Estimated by a model fitted to DFT

compound  symmetry  case  method  remark  result
Y2O3  Ia-3  As migration by the vacancy mechanism, bixbyite, on O's site, paired with a vacancy of O, charge +1  ML-HSE  -  migration barrier 2.26 eV
Se1 Zn1  -  complex formed by the chromium interstitial and germanium replacing zinc  ML-predicted HSE  -  binding energy for E_F at midgap (> 0 is attractive) 0.12 eV
Hf1 O4 Zr1  Pc, #7  complex formed by the hydrogen interstitial and carbon replacing zirconium, ordered alloy phase  surrogate HSE  -  binding energy for C_Zr⁴⁻ + Hᵢ⁻ -> (C_Zr–Hᵢ)⁵⁻ (> 0 is attractive) 1.36 eV
C1 Si1  F4̄3m, #216  diffusion of silicon-site rhenium via silicon vacancies, 3C, q=+2  ML-estimated HSE  -  migration barrier 5.92 eV
α-quartz SiO2  P3221  vacancy of Si next to interstitial K  estimated HSE  -  binding energy for neutral defects (> 0 is attractive) 6.55 eV
Si  -  complex formed by the chlorine interstitial and gold at a substitutional site  surrogate HSE  -  binding energy for Au_Si⁻ + Clᵢ⁰ -> (Au_Si–Clᵢ)⁻ (> 0 is attractive) 1.43 eV
monoclinic Ga₂O₃  -  complex formed by the hydrogen interstitial and strontium replacing gallium  surrogate HSE  shallow levels aren't counted  charge-state transition level (0/+) referenced to the VBM 0.61 eV
O2 Zr1  P4₂/nmc, #137  diffusion of zirconium-site iron via zirconium vacancies, tetragonal, q=0  ML-r²SCAN  -  migration barrier 3.02 eV
α-SnO  P4/nmm  Mg on Sn's site next to interstitial Li  surrogate HSE  shallow levels aren't counted  charge-state transition level (-/+) referenced to the VBM 0.19 eV
C  Fd-3m  Be on C's site next to Be on C's site  ML-predicted HSE  shallow levels aren't counted  charge-state transition level (-/0) under the CBM 3.4 eV
CaF2  Fm-3m  Lu migration by the interstitial mechanism, fluorite-type, charge +3  ML-estimated r²SCAN  -  migration barrier 2.8 eV
monoclinic HfO₂  P2₁/c, #14  complex formed by phosphorus replacing hafnium and barium replacing hafnium  estimated HSE  -  binding energy for E_F at midgap (> 0 is attractive) 1.6 eV